Estimates for ideal, clean interfaces

{"compound": "Ba₃SnO(100) (Pm3̄m) deposited on Y₂MoO₆(100) (C2/c)", "method": "ML-r2SCAN+rVV10", "remark": "this method failed a lab check: work of separation", "work of separation W_sep [J m-2]": 1.75}
{"compound": "ruthenium aluminide (110)–hafnium carbide (001) interface", "method": "ML-r2SCAN+rVV10", "remark": "this method has passed no lab check, and failed one on pairs that react", "work of separation W_sep [J m-2]": 3.14}